Calculated results with some random noise added

Calculations on Al substituting for Zr paired with an extra, interstitial H atom in monoclinic ZrO2 with approximate HSE06 yield a 0/-2 level, VBM-referenced of 4.36 eV.
Calculations on the N-on-O substitution with a single Mo atom replacing In as its nearest neighbour in bixbyite In2O3 with approximate HSE06 yield a ε(+2/+1) above the valence band maximum of 1.91 eV.
With approximate HSE06, we obtain for the C_N-Hf_Si pair in β-Si3N4 a transition level above valence band (+1/0) of 0.95 eV.
With approximate HSE06, we obtain for Nb on the Hf site in monoclinic HfO2 in P21/c a location of ε(0/-1) above the valence band edge of 4.99 eV.